| crystal | space group | theory | result |
|---|---|---|---|
| orthorhombic potassium zinc neptunium selenide KZnNpSe$_{3}$ | #63 | ML-r2SCAN+rVV10 | hole eff. mass 1.14 m0 |
| tetragonal CuNaPS$_{4}$ | #140 | ML-DFT-r2SCAN | hole eff. mass 2.26 m0 |
| tetragonal Bi$_{2}$GdIO$_{4}$ | #123 | ML-DFT-r2SCAN | hole eff. mass 0.82 m0 |
| monoclinic O$_{13}$Se$_{4}$Ta$_{2}$ | #7 | ML-DFT-r2SCAN | hole eff. mass 5.4 m0 |
| triclinic bismuth indium niobium oxide Bi$_{3}$InNb$_{4}$O$_{16}$ | #1 | ML-r2SCAN+rVV10, without spin-orbit coupling, averaged at 300 K, over all directions | ⟨m$_{h}$*⟩ 2.44 m0 |
| hexagonal As$_{4}$BrCsO$_{6}$ | #191 | ML-r2SCAN+rVV10 | hole eff. mass 1.24 m0 |
| tetragonal BBeGaSe$_{4}$ | #82 | ML-r2SCAN+rVV10 | hole eff. mass 0.66 m0 |
| Mn3TiSb2(PO4)6 | P1 | ML-r2SCAN+U+rVV10 | hole eff. mass 11.7 m0 |
| orthorhombic AuBrSe$_{2}$ | #20 | ML-r2SCAN+rVV10 | hole eff. mass 0.88 m0 |
| orthorhombic Cl$_{2}$FeO | #71 | ML-DFT-HSE06 | hole eff. mass 0.66 m0 |
| orthorhombic F$_{5}$NbO$_{2}$ | #44 | ML-r2SCAN+rVV10, averaged at 300 K | ⟨m$_{h}$*⟩ 17.2 m0 |
| Ca6B14IClO26 | P31m | ML-DFT-r2SCAN | hole eff. mass 8.7 m0 |
| triclinic sodium thallium bismuth fluoride Na$_{2}$TlBiF$_{8}$ | #2 | ML-DFT-r2SCAN | hole eff. mass 4.2 m0 |
| triclinic potassium tin chloride K$_{2}$SnCl$_{4}$ | #2 | ML-r2SCAN+rVV10 | hole eff. mass 2.47 m0 |
| triclinic indium strontium oxide InSrO$_{4}$ | #2 | ML-DFT-r2SCAN | hole eff. mass 6.0 m0 |
| CaFe2O4-type O$_{4}$SrY$_{2}$ | - | ML-DFT-r2SCAN | hole eff. mass 3.17 m0 |
| tetragonal cadmium zinc beryllium telluride CdZn$_{2}$Be$_{2}$Te$_{5}$ | #122 | ML-r2SCAN+rVV10 | hole eff. mass 0.54 m0 |
| monoclinic SSnTe | #14 | ML-r2SCAN+rVV10, without spin-orbit coupling, averaged at 300 K, over all directions | ⟨m$_{h}$*⟩ 0.97 m0 |
| Zn16Si8O31Se | Pc | ML-DFT-r2SCAN | hole eff. mass 10.5 m0 |
| rhombohedral calcium indium silver selenide CaIn$_{5}$Ag$_{3}$Se$_{10}$ | #148 | ML-DFT-r2SCAN | hole eff. mass 0.80 m0 |
| monoclinic Cd$_{3}$InMgNaO$_{6}$ | #4 | ML-DFT-r2SCAN | hole eff. mass 2.12 m0 |
| triclinic Ni$_{3}$O$_{15}$Si$_{2}$Sn$_{4}$ | #2 | ML-r2SCAN+U | hole eff. mass 8.7 m0 |
| trigonal manganese gallium chromium oxide Mn$_{2}$Ga$_{3}$CrO$_{8}$ | #156 | ML-r2SCAN+U | hole eff. mass 5.2 m0 |
| trigonal CaCd$_{7}$O$_{48}$Te$_{8}$Th$_{8}$ | #163 | ML-DFT-r2SCAN | hole eff. mass 5.8 m0 |
| monoclinic manganese chromium oxide Mn$_{5}$CrO$_{12}$ | #12 | ML-r2SCAN+U+rVV10 | hole eff. mass 4.6 m0 |
| AgZnAsS3 | Cc | ML-DFT-r2SCAN | hole eff. mass 1.43 m0 |
| triclinic C$_{8}$H$_{14}$Nb$_{4}$O | #2 | ML-r2SCAN+rVV10 | hole eff. mass 7.8 m0 |
| tetragonal Ba$_{2}$CuF$_{16}$Mn$_{4}$Zn | #81 | ML-r2SCAN+U | hole eff. mass 15.3 m0 |
| GaSi4Li20Se40 | I-4 | ML-DFT-r2SCAN | hole eff. mass 5.6 m0 |
| monoclinic Be$_{2}$ClH$_{3}$ | #8 | ML-r2SCAN+rVV10 | hole eff. mass 2.03 m0 |
| C12H22N10O8 | P-1 | ML-r2SCAN+rVV10 | hole eff. mass 8.4 m0 |
| triclinic O$_{8}$S$_{2}$V | #1 | ML-r2SCAN+U | hole eff. mass 11.9 m0 |